LaTaO4 (lanthanum tantalate) (I41/a, no. 88) by ML-r2SCAN meta-GGA -> low-frequency dielectric constant 17.4